ML-r²SCAN+rVV10 with HSE06 band edges gives a cubic CaS(100)/hexagonal GaN(11-20) stack a valence offset (film less substrate) of -0.03 eV. ML-r²SCAN+rVV10 with HSE06 band edges gives a tetragonal SmSF(001)/tetragonal CaHCl(001) stack (remark: 4f levels left out) a valence offset (film less substrate) of 0.58 eV. ML-r²SCAN+rVV10 with HSE06 band edges predicts that an orthorhombic KCuO2(110)/tetragonal BaO2(110) stack, coincidence cell 2 has a valence offset (film less substrate) of -0.88 eV. ML-r²SCAN+rVV10 with HSE06 band edges gives a cubic GaAs(110)/tetragonal Ca4As2O(001) stack a valence offset (film less substrate) of 0.08 eV. ML-r²SCAN+rVV10 with HSE06 band edges predicts that a hexagonal WSe2(0001)/orthorhombic SrCaSn(001) stack has a valence offset (film less substrate) of -1.13 eV. ML-r²SCAN+rVV10 with HSE06 band edges gives a rhombohedral CdCl2(0001)/hexagonal ZnO(10-10) stack a valence offset (film less substrate) of -2.19 eV. ML-r²SCAN+rVV10 with HSE06 band edges gives R-3c Al2O3(11-23) on Pnma LaFeO3(100) a valence offset (film less substrate) of -0.83 eV. ML-r²SCAN+rVV10 with HSE06 band edges gives Pmn21 Cu2ZnSiS4(010) on F-43m InP(100) a valence offset (film less substrate) of -0.65 eV. ML-r²SCAN+rVV10 with HSE06 band edges gives a cubic CaSe(100)/orthorhombic RuP2(101) stack a valence offset (film less substrate) of -0.88 eV. ML-r²SCAN+rVV10 with HSE06 band edges gives a tetragonal Ca2ZnN2(001)/rhombohedral Ba3As2O8(01-12) stack, coincidence cell 2 a valence offset (film less substrate) of 4.40 eV. ML-r²SCAN+rVV10 with HSE06 band edges predicts that Fm-3m KBr(100) on Pm-3m PbTiO3(100) has a valence offset (film less substrate) of -0.33 eV. ML-r²SCAN+rVV10 with HSE06 band edges predicts that a SiC(110) (F-43m)/tetragonal SnO2(101) stack has a valence offset (film less substrate) of 1.76 eV. ML-r²SCAN+rVV10 with HSE06 band edges gives an orthorhombic BaCu2Se2(001)/orthorhombic InS(010) stack a valence offset (film less substrate) of 0.66 eV. ML-r²SCAN+rVV10 with HSE06 band edges gives Fm-3m CsH(110) on R-3m Cs2O(0001) a valence offset (film less substrate) of -1.49 eV. ML-r²SCAN+rVV10 with HSE06 band edges predicts that a cubic AlAs(111)A/orthorhombic GeAsSe(001) stack has a valence offset (film less substrate) of 0.91 eV. ML-r²SCAN+rVV10 with HSE06 band edges predicts that R-3m NaYS2(0001) on I-42m Cu2ZnGeSe4(101) has a valence offset (film less substrate) of 0.28 eV.